# Neural-network predictions (not calculations)

ML-DFT (r2SCAN) gives Lu₂AgCuO₄ (0001) (P6̄m2) (from the bulk band edges) an EA of 1.4 eV.
ML-hybrid DFT (HSE06) predicts that Ho₂GeO₄ (100) (Fd3̄m) (from the bulk band edges) (remark: 4f levels left out) has an EA of 1.6 eV.
ML-DFT (r2SCAN) gives the (001) surface of MgGaO(BO3) (Pnma) (from the bulk band edges) an EA of 2.9 eV.
ML-hybrid DFT (HSE06) predicts that the (100) surface of Ba2Al5As5 (Pnma) (from the bulk band edges) has an EA of 2.8 eV.